Rough figures, taken from calculations and perturbed at random

- hafnon, HfSiO4, Pd atom at an interstitial site in charge state 0: approximate HSE06 migration barrier (along [0 0 1]) 0.15 eV